Approximate values from a learned model

| Crystal | Symmetry | Functional | Remark | Result |
|---|---|---|---|---|
| Mn9Cu19Se10S20 | P4/m, #83 | ML-r2SCAN | - | heat of formation -0.5 eV/atom |
| InP(110)–Nb3Ga2 interface | - | ML-r2SCAN | - | interfacial energy per unit area (γ_int) 0.6 J/m^2 |
| TlSBr | R3m, #160 | ML-HSE06+D3 | - | εs 14 |
| Co2O(AsO4) | I41/amd, #141 | ML-HSE06 | - | estimated bandgap 0.9 eV |
| CsNa2YAl2V8Si14O46 | P1, #1 | ML-r²SCAN+U | - | shear elastic modulus 33 GPa |
| Ga0.5In0.5P/Ga0.6875In0.3125P interface grown on In0.125Ga0.875As(001) | - | ML-HSE06 + spin-orbit coupling | this method failed a lab check | VBM of In0.5Ga0.5P relative to In0.3125Ga0.6875P -0.1 eV |
| MoN(10−10) covered by Pb(111) | - | ML-r²SCAN+rVV10 | this method failed a lab check | separation work 1.0 J/m^2 |
| Cu6FeZnS8 | R3m, #160 | ML-r2SCAN | - | plasma energy 2.2 eV |
| C14H11FZr2OS | P-1, #2 | ML-HSE06 | - | estimated bandgap 3.1 eV |
| In0.0625Ga0.9375As0.8125Sb0.1875/In0.8125Al0.1875As0.5P0.5 interface grown on Ge(110) | - | ML-HSE06 + spin-orbit coupling | this method failed a lab check | VBM of In0.0625Ga0.9375As0.8125Sb0.1875 relative to In0.8125Al0.1875As0.5P0.5 0.4 eV |
| Pt3W in contact with amorphous ZrO2 | - | ML-r2SCAN | a learned potential made the glass | unrelaxed Wad 1.9 J/m^2 |
| Ca2CuO2I2 | P4/mcc, #124 | ML-r²SCAN+U | - | effective mass of a hole (m*h) 0.7 m_0 |